Estimates, from a fitted model

For each compound: ML-estimated modulus of elasticity [gigapascals]; ML-estimated highest phonon frequency [wavenumbers]; ML-estimated bulk modulus B [GPa]; ML-estimated melting temperature [K]
Fe2.42Ge1.58C0.95 is 202 587 170 1310
CeZrSi2 (Immm) is 160 394 100 2081
Al(FeGe)2 is 181 393 130 1239
ErCo2Al is 167 320 120 1590
S5O13 is 16.5 1411 9 243
SrCoGe is 68 256 39 1356
TiNbCCu is 211 643 170 1892
GaFeB is 222 675 170 1304
Sr4LiTa3Te12 is 35.8 263 34 1236
Sc4Fe2O9 is 204 709 180 2135
YAl3C3 is 293 784 160 2217
Ti0.342Zr0.018Ta0.43V0.21C is 497 728 280 3028
Ni2Sr (Fd-3m) is 84 233 80 1252
Co0.2Zr0.8C0.94 is 354 705 230 2705
CuZn12 is 113 221 80 770
HfMoSrTiZrC5 is 310 774 190 2593
Fe2BS is 204 665 160 1485
TiB1.27Si0.7 is 383 749 180 2337
N0.85As0.15 is 19.8 2104 11 325
GeMoRu is 271 298 230 1836
Ti0.4W0.6C is 515 723 350 3071
Ti2Si2SnC3 is 203 777 150 1700
SbP3 is 61 426 38 937
hexagonal Hf2ScC (P6_3/mmc, No. 194) is 165 506 120 2273